Machine-learning estimates, not calculations

* HfZrO4 (Pc), Li at a site normally held by Hf and N occupying one O site on neighbouring sites, an ordered alloy: estimated HSE06 binding energy (attraction positive) for Li_Hf(-1) + N_O(+3) → Li_Hf–N_O(+2) 3.93 eV
* α-Al2O3, La on the Al sublattice next to a single C interstitial: ML-HSE06 charge-conserving binding energy for La_Al(0) + C_i(+1) → La_Al–C_i(+1) 0.48 eV
* cuprite Cu2O, complex of Na at a Cu site and Te substituting for O: surrogate HSE06 binding energy in the neutral charge state 0.07 eV
* beta-Ga2O3, Br_O-Sn_Ga pair: ML-HSE06 energy gain upon Br_O(+1) + Sn_Ga(+1) → Br_O–Sn_Ga(+2) -0.83 eV